Formula  Theory  Remark  Result
SrHfO3/KTaO3 heterostructure, strained to BaSnO3 (001)  an ML model of a dielectric-dependent hybrid + spin-orbit coupling  this method failed a lab check  ΔE_c (KTaO3 relative to SrHfO3) -2.37 eV
Na0.5Ag0.5TaO3/K0.5Na0.5NbO3 heterostructure, strained to Ca0.5Pb0.5SnO3 (001)  an ML model of a dielectric-dependent hybrid + spin-orbit coupling  this method failed a lab check  ΔE_c (K0.5Na0.5NbO3 relative to Na0.5Ag0.5TaO3) -0.80 eV
CaTiO3/KTaO3 heterostructure, strained to AgSbO3 (001)  an ML model of a dielectric-dependent hybrid + spin-orbit coupling  this method failed a lab check  ΔE_c (KTaO3 relative to CaTiO3) -0.28 eV
β-Al1.25In0.25Ga0.5O3/β-Al1.25Sc0.75O3 heterostructure, strained to β-In0.25Ga1.75O3 (−201)  an ML model of a dielectric-dependent hybrid + spin-orbit coupling  this method failed a lab check  ΔE_c (β-Al1.25Sc0.75O3 relative to β-Al1.25In0.25Ga0.5O3) 0.80 eV
β-AlIn0.25Ga0.75O3/β-Al1.25In0.25Ga0.5O3 heterostructure, strained to β-Ga2O3 (−201)  an ML model of a dielectric-dependent hybrid + spin-orbit coupling  this method failed a lab check  ΔE_c (β-Al1.25In0.25Ga0.5O3 relative to β-AlIn0.25Ga0.75O3) 0.14 eV
Ba0.5Sr0.5TiO3/PbTiO3 on YInO3(001)  an ML model of a dielectric-dependent hybrid + spin-orbit coupling  this method failed a lab check  ΔE_c (PbTiO3 relative to Ba0.5Sr0.5TiO3) -0.04 eV
β-Al1.25Ga0.75O3/β-Al0.75Ga1.25O3 on β-AlGaO3(010)  an ML model of a dielectric-dependent hybrid + spin-orbit coupling  this method failed a lab check  ΔE_c (β-Al0.75Ga1.25O3 relative to β-Al1.25Ga0.75O3) -0.55 eV
BaTiO3/La0.5Y0.5Sc0.5In0.5O3 heterostructure, strained to KNbO3 (001)  an ML model of a dielectric-dependent hybrid + spin-orbit coupling  this method failed a lab check  ΔE_c (La0.5Y0.5Sc0.5In0.5O3 relative to BaTiO3) 2.98 eV
β-Al0.5In0.25Ga1.25O3/β-AlGaO3 heterostructure, strained to β-AlIn0.25Ga0.75O3 (−201)  an ML model of a dielectric-dependent hybrid + spin-orbit coupling  this method failed a lab check  ΔE_c (β-AlGaO3 relative to β-Al0.5In0.25Ga1.25O3) 0.56 eV
NaTa0.5Sb0.5O3/K0.5Ag0.5TaO3 on PbTiO3(001)  an ML model of a dielectric-dependent hybrid + spin-orbit coupling  this method failed a lab check  ΔE_c (K0.5Ag0.5TaO3 relative to NaTa0.5Sb0.5O3) -0.90 eV
SrHf0.5Ge0.5O3/BaTi0.25Ge0.75O3 on La0.5Bi0.5ScO3(001)  an ML model of a dielectric-dependent hybrid + spin-orbit coupling  this method failed a lab check  ΔE_c (BaTi0.25Ge0.75O3 relative to SrHf0.5Ge0.5O3) -3.19 eV
KNbO3/BiScO3 heterostructure, strained to CaTiO3 (001)  an ML model of a dielectric-dependent hybrid + spin-orbit coupling  this method failed a lab check  ΔE_c (BiScO3 relative to KNbO3) 1.60 eV
BaZrO3/SrSnO3 on Ba0.5Sr0.5ZrO3(001)  an ML model of a dielectric-dependent hybrid + spin-orbit coupling  this method failed a lab check  ΔE_c (SrSnO3 relative to BaZrO3) -1.60 eV
β-Al0.75Ga1.25O3/β-Al1.5In0.5O3 heterostructure, strained to β-Al0.25Ga1.75O3 (−201)  an ML model of a dielectric-dependent hybrid + spin-orbit coupling  this method failed a lab check  ΔE_c (β-Al1.5In0.5O3 relative to β-Al0.75Ga1.25O3) 0.37 eV
Sr0.5Pb0.5HfO3/BiScO3 heterostructure, strained to PrScO3 (001)  an ML model of a dielectric-dependent hybrid + spin-orbit coupling  this method failed a lab check  ΔE_c (BiScO3 relative to Sr0.5Pb0.5HfO3) -0.70 eV
β-Al1.5In0.5O3/β-Al1.25Ga0.75O3 heterostructure, strained to β-Al1.5In0.5O3 (010)  an ML model of a dielectric-dependent hybrid + spin-orbit coupling  this method failed a lab check  ΔE_c (β-Al1.25Ga0.75O3 relative to β-Al1.5In0.5O3) 0.51 eV